Learned estimates of DFT results for materials that may not exist (not calculations).

According to ML-r2SCAN+rVV10 with HSE06 band edges, P-4m2 Ga2AsP(100) [zincblende (110)] on Fd-3m C(100) has a valence-band edge of Ga2AsP above that of C of 0.12 eV.